# Values estimated by a neural network for materials that may not exist (not simulated directly)

Within an ML model of a learned potential, amorphous Sb7As9Si4S80 is found to have a mass density of 2.49 g/cm³.